These notes report only estimates from a machine-learned model of what the named methods would give, not calculations or measurements. Some random noise has been added.

For SiGe, ordered as zinc blende (the real alloy is random) with a single Cu atom replacing Ge sitting right next to substitutional C on the Ge site, we find the estimated HSE06 neutral binding energy (referenced to the two isolated neutral defects, positive if pairing is favoured) to be about 0.0 eV.
The value we adopt for the estimated HSE06 complex binding energy (sum of the two neutral formation energies minus that of the neutral pair) of a defect pair in Si (Fd-3m) with one Na atom in an interstitial position next to the Ta_i defect is about 0.8 eV.
Modelling interstitial Zn attached to a dopant-vacancy complex of composition C3V in Si (Fd-3m) with estimated HSE06, one finds that the incremental binding energy (separate cluster and interstitial minus the combined complex, all neutral) is 5.0 eV.
Estimated work of adhesion (energy per area to part the interface into relaxed surfaces, leaving the impurity where the energy is lower) for Au(111)/CrB-type VB(101) with H at a coverage of 3/4 ML between film and substrate (remark: not checked against measurements) (estimated r2SCAN): 0.90 J/m².
With the estimated HSE06 functional, the binding energy (cost of moving the two defects far apart, all species neutral) for Co on the Si sublattice paired with the C_Ge substitutional defect at nearest-neighbour distance in SiGe, ordered as zinc blende (the real alloy is random) works out to 0.28 eV.
The estimated HSE06 result for the binding energy (neutral pair relative to its separate neutral parts, positive if bound) of a complex of Zr at an interstitial site and a single Ru atom replacing Ge at nearest-neighbour separation in Ge (Fd-3m) is 1.7 eV.
System: the Al interstitial paired with a single Li interstitial at nearest-neighbour distance in SiGe (F-43m); functional: estimated HSE06; pair binding energy (energy of the isolated neutral defects minus that of the neutral pair): 0.9 eV.
The predicted defect-pair binding energy for the first-neighbour pair formed by the V_O defect and substitutional As on the O site in rutile SnO2 (remark: all defects neutral), using estimated HSE06, is 1.8 eV.
Within estimated HSE06, the pair stabilization energy (energy saved by combining two neutral defects into a neutral complex) for a defect pair in La2O3 (P-3m1) with a single Re atom replacing La next to Cu at a site normally held by La comes to 1.1 eV.
With exchange and correlation described by estimated HSE06, the neutral-state binding energy for Nb on the Si sublattice immediately neighbouring Sc at an interstitial site in silicon is 1.9 eV.
At the estimated r2SCAN level, the dopant segregation energy for an interface between YGa and Ge(001) containing an interstitial Al atom (remark: an idealized interface) is -3.48 eV.
